Machine-learning estimates, not calculations

Ta on Hf's site next to interstitial C in monoclinic HfO2 (P21/c) was studied in ML-estimated DFT-HSE06, where its pair binding energy (isolated defects minus complex) for (Ta_Hf-C_i)^{1-} from Ta_Hf^{1+} + C_i^{2-} equals 1.18 eV.